# Output of a DFT surrogate for possibly hypothetical materials (not calculations)

[ML-HSE06] AgC2N2H4S in P-1: electronic contribution to the dielectric constant = 3.35